Estimates for ideal, clean interfaces

According to surrogate r2SCAN+rVV10, Cmcm HfGe2(021) on Cmcm Pd3S(001) has a W_sep of 2.74 J m-2.
At the surrogate r2SCAN+rVV10 level, orthorhombic YF3(010) with an α-V3S(100) overlayer (remark: this method failed a lab check: work of separation) shows a W_sep of 0.85 J m-2.
At the surrogate r2SCAN+rVV10 level, trigonal Rb2PtC2(10-10) with a cubic Lu2O3(100) overlayer shows a W_sep of 0.61 J m-2.
According to surrogate r2SCAN+rVV10, cubic Ta3Al2C(100) with a cubic Ir(100) overlayer has a W_sep of 5.8 J m-2.